As2S6SrTl2 (Pna21, orthorhombic) | ML-estimated bandgap | 1.38 eV
BaLiNaS2 | ML-estimated bandgap | 3.73 eV
Mg1.8Zn1.2P2 | ML-estimated bandgap | 2.30 eV
Li8S6Ti | ML-estimated thermal conductivity κ | 2.21 W/(m K)
N0.92Pt0.08 | ML-estimated second-order elastic constant C44 | 8 GPa
Na3O6Ru2Sb | ML-estimated volume per atom | 12.06 Å³
Ni0.8AsPd0.2Rh | ML-estimated hardness | 1.85 GPa
K3TmV1.95Si0.05O8 | ML-estimated bandgap | 3.64 eV